Values estimated by a neural network for possibly hypothetical materials (not first-principles results).

Compound & Symmetry & Method & Result \\
\hline
monoclinic In$_{4}$MgPuCa$_{2}$ & #13 & ML-r²SCAN & vibrational free energy (200 K) -15.0 meV/atom \\
I4/mmm In(101) on Cmcm InPO4(011) & - & ML-r2SCAN+rVV10 & shortest distance across 2.21 Å \\